Machine-learning estimates, not calculations

When P63mc ZnO(10-10) on Fm-3m TmN(100) is calculated with ML-estimated r2SCAN+rVV10, the work of separation is 1.58 J/m^2.
We ran ML-estimated r2SCAN+rVV10 on P213 PdGa(100) on Pm-3m LuMg(100) and found that its work of separation is 3.02 J/m^2.
When the monoclinic Nb6C5 (110)/cubic LuMg (100) interface is calculated with ML-estimated r2SCAN+rVV10, the work of separation is 3.55 J/m^2.
We ran ML-estimated r2SCAN+rVV10 on Ta(110) on Al-ended AlB2(0001) (aluminium diboride structure) (remark: this method has passed no lab check, and failed one on pairs that react) and found that its work of separation is 4.55 J/m^2.